Machine-learning estimates, not calculations

Task: estimate the ML-estimated r2SCAN+rVV10 result for a nickel monoaluminide (110) (Pm3̄m)/YAg(110) (Pm3̄m) junction.
Answer: W_sep 2.66 J/m^2

Q: What does ML-estimated r2SCAN+rVV10 give for an yttrium scandate (001) (Pnma)/strontium pyroniobate (010) (Cmc2₁) junction?
A: The W_sep is 1.42 J/m^2.

Q: What does ML-estimated r2SCAN+rVV10 give for a Pm(0001) (P6₃/mmc)/hafnium oxide (001) (P4₂/nmc) junction (remark: this method failed a lab check: work of separation)?
A: The W_sep is 1.68 J/m^2.

Q: What does ML-estimated r2SCAN+rVV10 give for a niobium diselenide (0001) (P6₃/mmc)/TbMg(111) (Pm3̄m) junction?
A: The W_sep is 2.47 J/m^2.

Task: estimate the ML-estimated r2SCAN+rVV10 result for a magnesium(0001) (P6₃/mmc)/titanium diantimonide (112) (I4/mcm) junction.
Answer: W_sep 1.44 J/m^2

Q: What does ML-estimated r2SCAN+rVV10 give for a LaCu₂(0001) (P6/mmm)/YPt₂(111) (Fd3̄m) junction?
A: The W_sep is 3.08 J/m^2.

Task: estimate the ML-estimated r2SCAN+rVV10 result for a dimolybdenum carbide (010) (Pbcn)/pentaniobium trisilicide (110) (I4/mcm) junction.
Answer: W_sep 5.42 J/m^2

Task: estimate the ML-estimated r2SCAN+rVV10 result for a samarium(0001) (P6₃/mmc)/Ho₂O₂Se(0001) (P3̄m1) junction (remark: this method failed a lab check: work of separation).
Answer: W_sep 2.24 J/m^2

Q: What does ML-estimated r2SCAN+rVV10 give for a TiRu(111) (Pm3̄m)/titanium ditelluride (0001) (P3̄m1) junction?
A: The W_sep is 2 J/m^2.

Q: What does ML-estimated r2SCAN+rVV10 give for R-3m LiPb(10-11) on I-42d SiO2(110) (remark: this method failed a lab check: work of separation)?
A: The W_sep is 2.21 J/m^2.

Task: estimate the ML-estimated r2SCAN+rVV10 result for an AlInAs₂(100) (P4̄m2) [zincblende (110)]/copper niobium selenide (110) (P4̄3m) junction.
Answer: W_sep 0.83 J/m^2

Task: estimate the ML-estimated r2SCAN+rVV10 result for a rubidium germanium iodide (100) (Pm3̄m)/YCuO₂(112̄0) (P6₃/mmc) junction.
Answer: W_sep 0.68 J/m^2